Output of a DFT surrogate for possibly hypothetical materials (not simulated directly).

Task: estimate the ML-r2SCAN meta-GGA result for La4CoC2 (Cmcm).
Answer: log moment slope with log volume 2.45

Q: What does ML-r2SCAN+rVV10 and r2SCAN give for triclinic AgZnInTe3 (P1)?
A: The size of hydrostatic d is 0.31 pC/N.

Q: What does ML-r2SCAN, against HSE06's band edges give for interstitial H in La3InO6 (Cmc21)?
A: The defect's deepest level, from the nearer band edge is 0.99 eV.

Q: What does ML-HSE06 + spin-orbit coupling give for the interface of Zn0.8125Cd0.1875Se with In0.3125Ga0.6875As0.625P0.375 on GaAs(001)?
A: The predicted second layer's gap is 1.31 eV.

Task: estimate the ML-r2SCAN+rVV10 result for CaHgSbI (R-3m).
Answer: electron mass (in the ab plane) 0.134 m_e

Q: What does ML-r2SCAN+rVV10 give for tetragonal HgSc2Te4 (I-4)?
A: The zero point energy is 22.0 meV/atom.

Task: estimate the ML-r2SCAN meta-GGA result for monoclinic Li2Al4Te7 (C2).
Answer: net magnetic moment 0.000 μB per atom

Task: estimate the ML-HSE06 hybrid DFT result for the triclinic V(SeO3)F (100) surface (P-1) (from the bulk band edges).
Answer: electron affinity 4.69 eV

Q: What does ML-r2SCAN+U give for orthorhombic Li2CoSe2O6 (Fdd2)?
A: The electron density of states mass is 9.8 m_e.

Task: estimate the ML-r2SCAN + spin-orbit coupling result for orthorhombic Na4Mg3Sn2SbP5 (Cmc21).
Answer: r2SCAN gap with the coupling 1.24 eV

Task: estimate the ML-r2SCAN+rVV10 result for P63/mmc AuSn(10-11) on Fm-3m Au(111), fit 2.
Answer: contact potential -0.70 eV

Task: estimate the ML-r2SCAN meta-GGA result for monoclinic Li2Sc2Ta4Ti4Ge4C3 (Cm).
Answer: hydrostatic bulk modulus 135 GPa

Task: estimate the ML-r2SCAN meta-GGA result for cubic Sc2CoNiPt12 (Fm-3m).
Answer: lead of parallel spins over the best other order -5 meV per magnetic atom

Task: estimate the ML-r2SCAN meta-GGA result for cubic ZnMg2S4 (Fd-3m).
Answer: transverse sound speed 3.14 km/s

Q: What does ML-r2SCAN meta-GGA give for Ca3CoGa3 (C2/m)?
A: The interband ε2 (2 eV) is 15.8.

Q: What does ML-r2SCAN meta-GGA give for Hf3NbSn8 (R3m)?
A: The reflectance (450 nm) is 56.7 %.

Task: estimate the ML-r2SCAN meta-GGA result for trigonal Sc2PtGa8 (P-3).
Answer: reflectance (650 nm) 63.8 %

Task: estimate the ML-r2SCAN+rVV10 result for GeAlSn2As4 (I-42m).
Answer: lowest plasmon 12.0 eV

Task: estimate the ML-HSE06 hybrid DFT result for monoclinic LaSc3Cr3BPd3O21 (P21/c).
Answer: reflectance below the gap 0.169

Q: What does ML-r2SCAN+rVV10 and r2SCAN give for Tl2PdAs2Se6 (P-3)?
A: The electron Frohlich coupling is 0.63.

Q: What does ML-r2SCAN + spin-orbit coupling give for triclinic Si11H9Br2Se3O (P-1)?
A: The valence spin splitting coefficient α is 0.0000 eV Å.

Q: What does ML-r2SCAN meta-GGA give for double perovskite Ca3TeO6?
A: The mean longitudinal polar phonon is 60.7 meV.

Q: What does ML-r2SCAN meta-GGA give for cubic Na3Sb (Fm-3m)?
A: The gap slope with pressure is 148 meV/GPa.

Q: What does ML-r2SCAN meta-GGA give for tetragonal ScHf2Sb2 (P4/mbm)?
A: The rms Fermi velocity is 3.05 ×10⁵ m/s.